Surrogate-model predictions

4H-SiC, first-neighbour pair formed by Cl at an interstitial site and a single Si vacancy by surrogate HSE06 → binding energy for v_Si(-2) + Cl_i(+1) → v_Si–Cl_i(-1) 4.48 eV